ML estimates for possibly hypothetical materials (not simulated directly)

Within ML-HSE06, a Ra9MgHg2Ge3O18(001) slab [C2, no. 5] (from the bulk band edges) is found to have an ionization energy of 4.47 eV. Within ML-r²SCAN+rVV10 with HSE06 band edges, CaMg2Sb2 (0001) (P-3m1) covered by TiC (100) (Fm-3m) (remark: this method failed a lab check) is found to have an n-type SBH of 1.09 eV. Within ML-r²SCAN+rVV10, Cs2NiSe16 [P-4b2, no. 117] is found to have a predicted Eg of 0.85 eV. Within ML-r²SCAN+D3, a-Sb6Ca6Ga6Te82 (remark: a learned potential made the glass) is found to have a ΔE_form of -0.06 eV per atom. Within ML-r2SCAN, amorphous 76Ta2O5–24Al2O3 (mol%) (remark: a learned potential made the glass) is found to have a total dielectric constant (electronic + ionic) of 14.8. Cr_In in In3GdO6 [R-3, no. 148] was studied in an ML model of the study of a defect (r²SCAN, against HSE06's band edges) (remark: further charges may be stable), where its defect formation energy E_f (EF at midgap, most favorable chemical potentials) equals 0.27 eV. a Ta33Ge3As7C14(011) slab [Cmcm, no. 63] was studied in ML-r2SCAN, where its surface energy per unit area equals 2.07 J/m^2. Within ML-r²SCAN+rVV10 with HSE06 band edges, the V (110)–LiYF4 (101) interface is found to have an n-type SBH of 3.41 eV. Within ML-r²SCAN+U, RuNiAl2O6 [Cmmm, no. 65] is found to have a static dielectric constant κ of 13.3. amorphous 98.5SiO2–1.5Y2O3 (mol%) was studied in ML-r2SCAN (remark: a learned potential made the glass), where its ΔE_form equals -2.94 eV per atom. Within ML-r²SCAN+rVV10, the Nb (100)/1L MoTe2 junction is found to have a rigid work of separation of 1.92 J/m^2. Within ML-RPBE, a Hf5Ge3(213) slab [I4/mcm, no. 140] is found to have a nitrogen adsorption energy calculated with the RPBE functional of -2.87 eV.